Predictions of a model fitted to DFT for known or invented materials (not simulated directly):

Task: estimate the ML model of a dielectric-dependent hybrid + spin-orbit coupling result for BaHf0.25Sn0.75O3/BaSnO3 on CaSnO3(001) (remark: this method failed a lab check).
Answer: conduction band offset (BaSnO₃ relative to BaHf₀.₂₅Sn₀.₇₅O₃) -1.46 eV

Q: What does ML-r2SCAN+rVV10 give for Sr5Bi2Se2S6 (P-3m1) (remark: without LO-TO splitting)?
A: The highest phonon wavenumber at q = 0 (without LO–TO splitting) is 281 cm-1.

Task: estimate the ML-DFT (r2SCAN) result for amorphous Ni64Nb36 (remark: a learned potential made the glass).
Answer: density 8.91 g/cc

Task: estimate the ML-HSE06 + spin-orbit coupling result for the InAs/In₀.₄₃₇₅Ga₀.₅₆₂₅As₀.₅Sb₀.₅ heterojunction on a (001) GaSb substrate (remark: this method failed a lab check).
Answer: valence band offset (InAs relative to In₀.₄₃₇₅Ga₀.₅₆₂₅As₀.₅Sb₀.₅) -0.35 eV

Task: estimate the ML-hybrid DFT (HSE06) result for the Sc₃AsS₃(100) surface (P4₁, tetragonal) (from the bulk band edges).
Answer: valence band maximum below the vacuum level 5.31 eV

Q: What does ML-DFT (r2SCAN) give for the (0001) surface of Zr3Mn2Ga3 (P63/mcm)?
A: The specific surface energy is 1.78 J/m2.

Task: estimate the ML-DFT (r2SCAN) result for the ThFeP(001) surface (Pnma, orthorhombic).
Answer: work function φ 2.93 eV

Q: What does ML-r2SCAN with HSE06 band edges give for a F_O center in Ca₄Ta₂O₉ (P2₁/c, monoclinic) (remark: further charges may be stable)?
A: The transition level ε(+1/0) measured from the VBM is 5.01 eV.